# A fitted model's guesses for real and hypothetical materials (not calculations)

Crystal; Symmetry; Functional; Remark; Result
IIn₅S₅; P2₁/m; ML-r²SCAN; -; electronic polarisability 46.1 Å³ per formula unit
Ga₄Se₃Te₃; R3m; ML-r²SCAN+rVV10; -; F_vib including zero-point energy at 200 K -5.4 meV/atom
AgZr₇; Fm3̄m; ML-r²SCAN; probably metallic, and in good metals electrons carry most of the heat; κ_min 0.625 W/mK
Cs3Rb2Fe4AgO10; Amm2; ML-r²SCAN+U shifted to the HSE06 gap; -; direct absorption onset at α = 1 μm⁻¹ 2.78 eV
MgZn2F6; P-31m; ML-r²SCAN + spin-orbit coupling; -; k-linear spin-splitting coefficient of the valence band 0.0000 eV Å
R-3m CsICl2(10-11) on C2/m Ca3Ta2O8(11-2); -; ML-r²SCAN+rVV10 with HSE06 band edges; -; barrier height for electrons going from the substrate to the film -2.13 eV
MnAl(001) deposited on Y₂BiO₂(001); -; ML-r²SCAN+rVV10; -; shortest interatomic distance across the interface 2.82 Å
Cd₁₂S₁₁Se₃Zn₂; P2/c; ML-r²SCAN+rVV10; -; electron mass parallel to the c-axis 0.151 m₀